# Learned estimates of DFT results for materials that may not exist (not calculations)

ML-r²SCAN+rVV10 run on amorphous In72Sn15Ga13 oxide (remark: a learned potential made the glass) finished: E = 112 GPa